Estimated by a model fitted to DFT

the Sr2PdO3(001) [Immm]/Zn3Mo2O9(001) [P21/m] interface was studied in ML-r²SCAN+rVV10, where its ideal work of separation (W_sep) equals 1.37 J m⁻².

iridium(111) deposited on molybdenum disilicide-type molybdenum disilicide (110) was studied in ML-r²SCAN+rVV10 (remark: this method has passed no lab check, and failed one on pairs that react), where its separation work equals 4.63 J m⁻².

Within ML-r²SCAN+rVV10, the zirconium monosilicide (111) [Cmcm]/ThGe(100) [Fm-3m] interface is found to have an ideal work of separation (W_sep) of 2.06 J m⁻².

the HgIn(01-12) [R-3m]/scandium trialuminide (111) [Pm-3m] interface was studied in ML-r²SCAN+rVV10, where its ideal work of separation (W_sep) equals 1.66 J m⁻².

Within ML-r²SCAN+rVV10, P6322 Ni3N(10-11) on Pm-3m BaNbO3(100) is found to have an ideal work of separation (W_sep) of 2.93 J m⁻².

Within ML-r²SCAN+rVV10, the Cu3AsS4(010) [Pmn21]/KSmS2(0001) [R-3m] interface is found to have an ideal work of separation (W_sep) of 0.26 J m⁻².

Within ML-r²SCAN+rVV10, the Ta2Ni(110) [I4/mcm]/calcium carbonate (0001) [R-3c] interface (remark: this method failed a lab check: work of separation) is found to have an ideal work of separation (W_sep) of 1.4 J m⁻².

the lanthanum chromite (100) [Pnma]/HfGeTe4(010) [Cmc21] interface was studied in ML-r²SCAN+rVV10, where its ideal work of separation (W_sep) equals 0.44 J m⁻².